A fitted model's guesses for materials that may not exist (not first-principles results).

compound; space group; theory; K_0 [GPa]
Y₂ZrO₅; Cmcm; ML-r2SCAN meta-GGA; 148
Be₇Al₂RuPt₂; P3̄m1; ML-r2SCAN meta-GGA; 172
AgAl(TeS4)2; P-3; ML-r2SCAN meta-GGA; 23.8
K7Ag3O8; P1; ML-r2SCAN meta-GGA; 34.5